Estimates for ideal, clean interfaces

ML-predicted r2SCAN+rVV10 run on I4/mmm TiGa3(001) on Im-3m W(111) finished: ideal work of separation = 4.53 J/m^2
ML-predicted r2SCAN+rVV10 run on Pm-3m ThRh3(110) on Fm-3m Pd(110) finished: ideal work of separation = 4.12 J/m^2
ML-predicted r2SCAN+rVV10 run on Rb₂HgO₂(001) [I4/mmm] on a CdS(10-10) [P6₃mc] substrate finished: ideal work of separation = 0.28 J/m^2
ML-predicted r2SCAN+rVV10 run on 4H SiC(11-20) on a BiGaO₃(001) [Pcca] substrate finished: ideal work of separation = 2.1 J/m^2
ML-predicted r2SCAN+rVV10 run on Nb₅Se₄(100) [I4/m] on a Ta₂N(10-10) [P-31m] substrate finished: ideal work of separation = 1.47 J/m^2
ML-predicted r2SCAN+rVV10 run on lithium niobate-type LiTaO₃(11−20) with a Li(110) overlayer (remark: this method failed a lab check: a work of adhesion's change between two substrates) finished: ideal work of separation = 1.6 J/m^2
ML-predicted r2SCAN+rVV10 run on TaS₃(10-1) [P2₁/m] on a Ca₂Si(011) [Pnma] substrate (remark: this method failed a lab check: work of separation) finished: ideal work of separation = 1.3 J/m^2
ML-predicted r2SCAN+rVV10 run on Pm-3m CuAu3(110) on Fm-3m Cu(110) finished: ideal work of separation = 3.12 J/m^2
ML-predicted r2SCAN+rVV10 run on LaNi₂(110) [Fd-3m] on a FeCo(110) [Pm-3m] substrate finished: ideal work of separation = 3.41 J/m^2
ML-predicted r2SCAN+rVV10 run on NaTlO₂(10-14) [R-3m] on a CaBr₂(010) [Pnnm] substrate finished: ideal work of separation = 0.35 J/m^2
ML-predicted r2SCAN+rVV10 run on P42/mnm MoO2(100) on F-43m InSb(100) (remark: this method failed a lab check: work of separation) finished: ideal work of separation = 0.48 J/m^2
ML-predicted r2SCAN+rVV10 run on HfS₂(0001) [P-3m1] on an AlN(10-10) [P6₃mc] substrate finished: ideal work of separation = 0.53 J/m^2
ML-predicted r2SCAN+rVV10 run on GaSb(110) [F-43m] on a ZrS₃(001) [P2₁/m] substrate finished: ideal work of separation = 0.33 J/m^2
ML-predicted r2SCAN+rVV10 run on TiAl(101) on TaN(10−11) (ε-TaN structure) (remark: this method has passed no lab check, and failed one on pairs that react) finished: ideal work of separation = 3.47 J/m^2
ML-predicted r2SCAN+rVV10 run on C2/m TaAs2(20-1) on Fm-3m CaF2(111) (remark: this method failed a lab check: work of separation) finished: ideal work of separation = 0.34 J/m^2
ML-predicted r2SCAN+rVV10 run on HfSi(110) [Pnma] on a SrRuO₃(010) [Pnma] substrate finished: ideal work of separation = 3.45 J/m^2
ML-predicted r2SCAN+rVV10 run on Pm-3n W(100) on Cmcm YGe3(010) finished: ideal work of separation = 4.13 J/m^2
ML-predicted r2SCAN+rVV10 run on Ni₃P(110) [I-4] on a TiB₂(10-12) [P6/mmm] substrate finished: ideal work of separation = 3.67 J/m^2
ML-predicted r2SCAN+rVV10 run on BiOCl(001) [P4/nmm] on a Cu₂ZnSnS₄(001) [I-4] substrate finished: ideal work of separation = 0.48 J/m^2
ML-predicted r2SCAN+rVV10 run on fluorite-type PbF₂(110) with a V(110) overlayer (remark: this method failed a lab check: a work of adhesion's change between two substrates) finished: ideal work of separation = 1.83 J/m^2
ML-predicted r2SCAN+rVV10 run on P63mc AlN(10-10) on P-4m2 Ga2AsP(100) [zincblende (110)] finished: ideal work of separation = 1.24 J/m^2
ML-predicted r2SCAN+rVV10 run on I4/mmm In(001) on Pnma Ca2Si(001) (remark: this method failed a lab check: work of separation) finished: ideal work of separation = 1.29 J/m^2
ML-predicted r2SCAN+rVV10 run on RbO(001) [Immm] on an AlSb(100) [F-43m] substrate finished: ideal work of separation = 0.43 J/m^2
ML-predicted r2SCAN+rVV10 run on Pn-3m SiC2N4(100) on I4/mmm Ba3In2O6(001) finished: ideal work of separation = 0.53 J/m^2
ML-predicted r2SCAN+rVV10 run on NaCl(100) [Fm-3m] on a Ba₃GeO(010) [Pnma] substrate finished: ideal work of separation = 0.47 J/m^2
ML-predicted r2SCAN+rVV10 run on ScAlN₂(010) [Pmc2₁] [wurtzite (10-10)] on a PbS(110) [Fm-3m] substrate finished: ideal work of separation = 1.34 J/m^2
ML-predicted r2SCAN+rVV10 run on LaMg₃(111) [Fm-3m] on a V₅Si₃(110) [I4/mcm] substrate finished: ideal work of separation = 2.87 J/m^2
ML-predicted r2SCAN+rVV10 run on Pd₇Se₄(010) [P2₁2₁2] on an Os(0001) [P6₃/mmc] substrate finished: ideal work of separation = 3.06 J/m^2
ML-predicted r2SCAN+rVV10 run on Os(10-10) [P6₃/mmc] on a BiOBr(001) [P4/nmm] substrate (remark: this method failed a lab check: work of separation) finished: ideal work of separation = 0.56 J/m^2
ML-predicted r2SCAN+rVV10 run on Cmcm BaPd(010) on Pm-3m NbO(100) finished: ideal work of separation = 1.07 J/m^2
ML-predicted r2SCAN+rVV10 run on La₂Si₂O₇(001) [P2₁/c] on a TaBO₄(110) [I4₁/amd] substrate finished: ideal work of separation = 1.46 J/m^2
ML-predicted r2SCAN+rVV10 run on F-43m YNiSb(100) on F-43m AlSb(110) finished: ideal work of separation = 1.28 J/m^2